Learned estimates of DFT results for real and hypothetical materials (not first-principles results).

Compound, Space group, Functional, Reflectance (λ = 650 nm) [%]
Ga2RuPd, "Fm-3m, cubic", ML-DFT (r2SCAN), 50.0